# Surrogate-model predictions for possibly hypothetical materials

[an ML model of a learned potential] amorphous Ge₀.₈₇Sr₀.₁₃O₁.₄₃N₀.₂₉: density = 3.82 g/cm3
[ML-HSE06 on a learned potential's paths] monoclinic BaLaSbO₅ (P2₁, #4), vacancy-mediated La self-diffusion, ion charge: 2, path: the easiest: diffusion barrier = 2.12 eV
[ML-r2SCAN+U] monoclinic Rh₂V₃F₁₀ (C2/m, #12): B_0 = 77 GPa
[ML-r²SCAN] largely disordered Ni₃Pt/amorphous alumina (remark: a learned potential made the glass): unrelaxed work of adhesion = 1.51 J/m^2